Estimates, from a fitted model

For each compound: ML-estimated bulk modulus B [GPa]; ML-estimated melting temperature T_m [K]; ML-estimated highest zone-centre phonon frequency [cm⁻¹]; ML-estimated average atomic volume [Å³]; ML-estimated formation energy [eV per atom]
Na₆CoO₄ is 55 1209 563 14.6 -1.49
Co₀.₈₀₈₄Cu₀.₀₅₁₆Te is 65 1160 257 20 -0.20
LuLiS₃O₈ (space group P3m1, #156) is 34.8 861 1121 13.9 -2.02
GaHf₂S is 139 1955 355 18.2 -1.11
Fe₂.₃PPd₀.₇ is 164 1313 406 12.4 -0.38
Al₃Cs is 32.6 958 358 28 -0.10
Cr₂Gd is 82 1493 262 18.1 0.06
LaB₂ is 127 2166 637 14.0 -0.55
LaMn0.15Ga0.85O3 is 171 1869 703 12.0 -3.04
Tl₂NdKSe₃ is 27.4 1144 170 31 -1.26
SeC2O2N2 is 9.8 364 2410 16.0 0.03
Ce0.96Pr0.04VO4 is 119 1999 863 14.7 -3.20
P12Pt4Y is 167 1557 493 16.6 -0.68
Ni₀.₉₅Fe₀.₀₅Ge is 144 1109 292 13.4 -0.29
CaH₂S₂ is 20.8 847 2894 18.4 -1.09
GdSbO₄ is 147 2047 755 13.1 -2.66
Al₂Si₀.₉₃₅O₃.₇₅F₂.₂₅H₀.₄₀₈ is 138 1445 1472 9.5 -3.40
Pb₃Fe₂Ge₃O₁₂ is 96 1322 820 13.5 -1.67
Zr0.7Ti0.3C0.94 is 221 3416 603 12.5 -1.04
W₃Fe₂O₈ is 154 1667 778 11.2 -1.85
Mn₂.₄₃Fe₀.₄₇Ca₀.₁₂Al₁.₃₈Sc₀.₆Si₃O₁₂ (space group Ia3̄d, #230) is 175 1680 1014 10.2 -2.96
GaNaSiO₄ is 60 1411 1009 13.2 -2.68
NaC₃ is 38.9 1146 2337 14.3 0.16
CrSr₂TeO₆ is 154 2036 785 12.3 -2.48